Estimates, from a fitted model

Columns: ML-estimated band gap [electronvolts]; ML-estimated formation energy [eV/atom]; ML-estimated compression modulus [GPa]; ML-estimated total thermal conductivity [W/(m K)]; ML-estimated Debye temperature θ_D [K]
Pbcn YbTiNbO6 is 3.77 -3.37 162 3.07 485
GaTe0.55S0.45 is 1.83 -0.71 37.8 3.81 208
Na2TeF6 is 5.43 -2.54 27.4 1.18 273
AgScTe2 is 0.79 -0.92 46.8 1.00 184
gallium copper tin selenide GaCuSnSe4 (No. 122) is 1.24 -0.53 40.4 2.06 227
Al2ZnOsSeS5 is 1.81 -0.92 63 2.37 297
tin titanium sulfide Sn0.7Ti0.3S2 is 1.26 -0.79 37.5 2.13 268
NaSc0.9In0.1Te2 is 1.28 -1.30 33.2 1.22 211
thallium molybdenum iodide Tl2MoI6 is 1.26 -0.48 15.5 0.60 102
Ga0.7In0.3As0.28Sb0.72 is 0.51 -0.23 59 4.57 257
Ba3InHBr6Cl4 is 4.34 -2.05 21.9 0.484 148
KDyTe2 is 2.28 -1.58 30.0 1.88 186
Ge0.9Te0.2Pb0.1Se0.8 is 0.74 -0.27 36.5 0.66 203
cobalt niobium molybdenum oxide CoNb1.2Mo0.8O6 is 1.89 -2.27 159 2.19 467
Sb2S4AuCl (No. 12) is 1.63 -0.28 26.7 0.86 178
Ce2S2.1Se0.9 is 1.67 -2.39 69 1.57 263